A fitted model's guesses for real and hypothetical materials.

ML-r2SCAN predicts that amorphous Co42Fe48Ta10 (remark: a learned potential made the glass) has a density ρ of 9.54 g/cm³.